Approximate values: calculated results with some random noise added.

Here the energy barrier for migration within the (0 0 1) plane for diffusion of interstitial fluorine in WS2 (tungsten(IV) sulfide) (P63/mmc, bulk 2H, q=-1) (remark: r2SCAN's barrier changed by -0.12 eV from the smaller supercell to the larger, so it may not be converged in the cell's size) is given by approximate r²SCAN as about 1.58 eV.
At the approximate HSE level, the E_seg (relative to bulk GaAs) for a substitutional Mg impurity (Al or Ga site) at the Al0.5Ga0.5As/GaAs(001) interface (impurity sheet density 1.56×10¹⁴ cm⁻²) is about 0.08 eV.
If approximate r²SCAN is used for a substitutional C impurity (As or P site) at the In0.5Ga0.5P/GaAs(001) interface (impurity sheet density 1.56×10¹⁴ cm⁻²), the resulting E_seg (relative to bulk GaAs) is about -0.01 eV.
Within approximate HSE, the impurity energy at the interface relative to the Ge interior for Zn incorporated on Ge or Si sites at the boundary between the Ge layer and the underlying Si(001) (impurity sheet density 1.69×10¹⁴ cm⁻²) comes to about 0.17 eV.
In the case of a Σ5(210) grain boundary in Cu with C at interstitial site 3 (2-fold supercell), the segregation energy per defect from approximate r²SCAN (VASP, on a learned potential's structure, cutoff ev: 450, mesh ang: 32) is -0.93 eV.
Within the approximate HSE approximation, the charge-state transition level (3-/-) under the CBM for P on Si's site in HfSiO4 (I41/amd) (remark: some electrons of P_Si(-3) may be the host's own) takes the value 1.08 eV.
In approximate r²SCAN+rVV10 with HSE06 band edges, the barrier height for electrons going from HfS2 to phosphorene associated with a vertical phosphorene/HfS2 heterostructure of monolayers is about 1.2 eV.
In the approximate PBE0 description of La(Zr)-Al(Hf) in HfZrO4 (hafnium zirconate) (Pc, long-range-ordered alloy) (remark: Al_Hf–La_Zr(0) can rearrange into a lower defect; the host may rearrange around Al_Hf–La_Zr(0); Al_Hf–La_Zr can rearrange into a lower defect), the pair binding energy for Al(Hf)^× + La(Zr)^× → (Al(Hf)–La(Zr))^× (positive = bound) is about 1.39 eV.
The barrier height for holes going from InP to In0.6875Al0.3125As0.625P0.375 for the InP–In0.6875Al0.3125As0.625P0.375 heterointerface, strained to InP (110), according to approximate HSE06+SOC, is -0.10 eV.
For reference, the approximate HSE transfer energy from bulk Si to bulk Ge for Zn incorporated on Ge or Si sites at the boundary between the Ge layer and the underlying Si(110) (impurity sheet density 1.59×10¹⁴ cm⁻²) is about -0.92 eV.
The approximate r²SCAN value of the migration barrier for 3D percolation for diffusion of interstitial hydrogen in Rh (metallic rhodium) (Fm-3m, fcc) is 0.2 eV.
